Surrogate-model predictions

At the ML-predicted HSE06 level, Se substituting for O next to a single C atom replacing O in rutile GeO2 shows a pair binding energy (C_O(-2) + Se_O(0) → C_O–Se_O(-2)) of 0.54 eV. According to ML-predicted HSE06, the As_Ga-Ge_Ga pair in β-Ga2O3 has a binding energy when E_F lies at the host's own trapped hole's level of -0.66 eV. At the ML-estimated HSE06 level, Cu at an interstitial site adjacent to a single Hf vacancy in HfO2 (space group Pca21) shows a pair binding energy (v_Hf(-2) + Cu_i(+2) → v_Hf–Cu_i(0)) of 3.15 eV. At the ML-predicted HSE06 level, Fe on Zn's site next to a vacancy of O in wurtzite ZnO (space group P63mc) shows a fixed-charge binding energy (q = +3) of -1.02 eV. At the ML-HSE06 level, Sn substituting for C as a nearest neighbour of the O interstitial in diamond shows a fixed-charge binding energy for Sn_C(0) + O_i(-2) → Sn_C–O_i(-2) of 1.41 eV. According to ML-HSE06, Cr at a site normally held by C with B on the C sublattice as its nearest neighbour in 3C-SiC has a E_B (neutral) of 1.69 eV. At the ML-estimated HSE06 level, F occupying one N site and an extra Co atom between lattice sites side by side in wurtzite GaN (space group P63mc) shows a binding energy of the neutral pair of 0.84 eV. At the estimated HSE06 level, the Ta_In-Mn_i pair in bixbyite In2O3 shows a binding energy in the neutral charge state of 0.11 eV.